Approximate values: calculated results with some random noise added.

If approximate r2SCAN is used for the Cu Σ5(210) GB with two O interstitials (sites 1 and 2) in a 2× supercell, the resulting energy of segregation per defect is about -1.22 eV.
Within the approximate HSE06 approximation, the binding energy of the complex (neutral pair from neutral constituents, energy released on pairing) for the N vacancy next to S at the N position in Ga1 N1 takes the value about 1.76 eV.
Based on approximate HSE06, the binding energy of the complex (neutral pair from neutral constituents, energy released on pairing) for N on O's site next to N on O's site in alpha-SnO (P4/nmm) is estimated at -0.4 eV.
For 1L-HfSeS/1L-PtSSe, the barrier height for electrons going from PtSSe to HfSeS expected from approximate r²SCAN+rVV10 with HSE06 band edges is about -0.9 eV.
The binding energy of the complex (neutral pair from neutral constituents, energy released on pairing) for B at the Si position next to B at the Si position in beta-Si$_3$N$_4$ (remark: the host may rearrange around B_Si–B_Si(0)), according to approximate HSE06, is about 1.0 eV.
Approximate HSE06 metastable (-/2-) defect level below the bottom of the conduction band for O at the N position next to C at the N position in Al1 N1: about 0.39 eV.
